{"formula": "cubic BaKO3", "sg": "Fm-3m", "xc": "ML-r2SCAN", "elastic stiffness constant C11 [GPa]": 103}